These calculated values have been blurred a little, so none is exact

{"compound": "TiO2", "space_group": "I41/amd", "system": "Hf on interstitial sites, q = +4, anatase", "method": "approximate r2SCAN", "diffusion barrier (in all three dimensions) [eV]": 1.59}